Surrogate-model predictions

Formula & Method & Remark & Ideal work of separation [J/m^2] \\
\hline
Pd2B (101) grown on AlF3 (10-11) & ML-estimated r2SCAN+rVV10 & this method failed a lab check: work of separation & 0.36 \\
CoB (001) grown on GdGaO3 (110) & ML-estimated r2SCAN+rVV10 & this method failed a lab check: work of separation & 2.02 \\
Pm-3m ScPd3(100) on Fm-3m LaS(100) & ML-estimated r2SCAN+rVV10 & - & 2.42 \\
PtIn2 (111) grown on HfN (100) & ML-estimated r2SCAN+rVV10 & - & 1.54 \\